ML estimates for possibly hypothetical materials.

Formula, Space group, Method, Incompressibility [GPa]
MnF, "P-4m2, no. 115", ML-r2SCAN+U, 59